Please note that all values here are machine-learned estimates of the indicated method's results, not actual calculations or measurements. Some random noise has been added.

When the first-neighbour pair formed by a substitutional Nb atom and interstitial Ta in germanium (remark: all defects neutral) is treated with ML-predicted HSE06, the binding energy is 1.6 eV.
Evaluating the defect-pair binding energy for SiGe, ordered as zinc blende (the real alloy is random) containing Sr occupying one Ge site and an interstitial N atom as nearest neighbours (remark: all defects neutral) with ML-predicted HSE06 gives about 2.7 eV.
Our ML-predicted HSE06 estimate of the total complex binding energy (summed formation energies of the neutral constituents minus that of the neutral cluster) for a single AlNV defect in silicon is 4.1 eV.
Property: vacancy-dopant cluster binding energy (amount by which the neutral cluster lies below all its isolated neutral parts); system: the Sn2GaV cluster in germanium; ML-predicted HSE06 value: about 2.0 eV.
If ML-predicted HSE06 is used for SiGe, ordered as zinc blende (the real alloy is random) containing Li occupying one Si site and a vacant Ge site as nearest neighbours, the resulting binding energy (neutral pair relative to its separate neutral parts, positive if bound) is about 1.9 eV.
